A fitted model's guesses for materials that may not exist (not simulated directly).

Calculations on Na2Ni(SO4)2 (C2/c) with ML-r2SCAN+U and HSE06 yield a static relative permittivity of 7.
With ML-DFT (r2SCAN), we obtain for K2SrSe2 (No. 166) a modulus of elasticity in shear of 14 GPa.
Calculations on Zn and Hg on each other's sites in Hg2Zn3Te5 (C2) (charge: 0) with ML-r2SCAN+rVV10 yield a formation energy of a close antisite pair of 0.0 eV.
With ML-DFT (r2SCAN), we obtain for Cs2Tl3F5 (C2/m) a CBM effective mass of 0.7 m_0.
Calculations on Hf5Pd4Ni (No. 11) with ML-DFT (r2SCAN) yield a modulus of elasticity in shear of 40 GPa.
With ML-DFT (r2SCAN), we obtain for Sm4N2Te2S (3 1 -2) (No. 12) (remark: 4f levels left out) an ionization potential (IP) of 4.4 eV.
With ML-DFT (r2SCAN), we obtain for a-ZrO2 covered by crystalline NiW (remark: a learned potential made the glass; this method failed a lab check) an EWF of 4.1 eV.
With ML-hybrid DFT (HSE06), we obtain for Cu6PtO8 (P-1) a predicted E_gap of 2.6 eV.
Calculations on LiZnSb (No. 186) with ML-HSE06+D3 yield an enthalpy of formation of -0.4 eV atom⁻¹.
With ML-r2SCAN+rVV10, we obtain for Sc2Ti5W2O19 (No. 4) a CBM effective mass of 3 m_0.
Calculations on NaMnSbO4 (Pnma) with ML-r2SCAN+U (remark: without LO-TO splitting) yield an ω_max(Γ) of 768 cm-1.
With ML-DFT (PBEsol), we obtain for Li2WS4 (Fd-3m) a bulk modulus B0 of 34 GPa.
Calculations on the β-Al1.5In0.25Ga0.25O3/β-Al0.75In0.5Ga0.75O3 heterojunction, (010) orientation, at the in-plane lattice constant of β-Al0.25In0.25Ga1.5O3 with an ML model of a dielectric-dependent hybrid + spin-orbit coupling (remark: this method failed a lab check) yield a VBM of β-Al1.5In0.25Ga0.25O3 relative to β-Al0.75In0.5Ga0.75O3 of -0.2 eV.
Calculations on GeC6N2F18Cl4 (1 1 -1) (No. 14) with ML-r2SCAN+rVV10 yield a surface energy σ of 0.1 J m⁻².
With ML-DFT (r2SCAN), we obtain for a-HfO2 covered by PtRu, with 2 interfacial O atoms per nm² (remark: a learned potential made the glass; this method failed a lab check) an EWF of 5.1 eV.
Calculations on a dilute Sn impurity in Mn (No. 213) with ML-DFT (r2SCAN) yield a dissolution energy from the elemental solute of -0.1 eV.
Calculations on LiSrGaAl2N4 (No. 60) (temperature: 300) with ML-r2SCAN+rVV10 yield a lattice contribution to the thermal conductivity at 300 K (directional average, single isotope per element, r2SCAN + BTE) of 10 W m-1 K-1.
Calculations on CaSnO3 (1 0 0) (No. 62) (from the bulk band edges) with ML-DFT (r2SCAN) yield an ionization potential (IP) of 7.2 eV.
Calculations on K6ZnS4 (P63mc) with ML-r2SCAN+rVV10 (remark: without LO-TO splitting) yield an ω_max(Γ) of 269 cm-1.
With ML-r2SCAN+U, we obtain for Li2ZnO3 (No. 70) an enthalpy of formation of -1.5 eV atom⁻¹.
With ML-hybrid DFT (HSE06), we obtain for ordered Ba0.5Sr0.5LaAgTe2Se (No. 2) a high-frequency dielectric constant of 7.1.
Calculations on Li3H2At (No. 139) with ML-DFT (r2SCAN) yield a CBM effective mass of 0.5 m_0.
With ML-r2SCAN+rVV10 with HSE06 band edges, we obtain for YCu5(0001) [P6/mmm]/SrHfO3(001) [Pnma] (remark: this method failed a lab check) an n-type barrier height of 1.5 eV.
Calculations on Gd2IrO5 (No. 62) with ML-r2SCAN and r2SCAN+rVV10 yield a static relative permittivity of 18.
With ML-DFT (r2SCAN), we obtain for Cs2RbGaF6 (No. 225) an effective mass (holes) of 12 m_0.
With ML-BEEF-vdW, on RPBE's structures, we obtain for NiAg (1 0 1) (No. 123) a BEEF-vdW hydrogen adsorption energy E_ads of -0.3 eV.
With ML-r2SCAN+rVV10, we obtain for amorphous Ti64Hf30Zr6 oxide (remark: a learned potential made the glass) a ΔE_form of -3.5 eV atom⁻¹.
With ML-r2SCAN+rVV10 with HSE06 band edges, we obtain for 1L WSi2N4/Sn(100) (remark: this method failed a lab check) an n-type barrier height of 1.1 eV.
With ML-r2SCAN+rVV10, we obtain for a film of MoO2(010) [P21/c] on ZnS(110) [F-43m] (remark: this method failed a lab check) a work of interfacial separation of 0.5 J m⁻².
Calculations on amorphous SiO2/HfO2 with an oxide layer of 75% Eu and 25% Ce with ML-DFT (r2SCAN) (remark: a learned potential made the glass; this method failed a lab check; the HfO2 is largely crystalline) yield a ΔVT of -0.43 V.
With ML-r2SCAN+rVV10, we obtain for P4/mmm CuAu(001) on R-3c Al2O3(01-12) (remark: this method failed a lab check) a work of interfacial separation of 1.4 J m⁻².
With ML-r2SCAN+rVV10, we obtain for a film of TaC(100) [Fm-3m] on Pd2Si(11-21) [P-62m] (remark: this method failed a lab check) a work of interfacial separation of 2.2 J m⁻².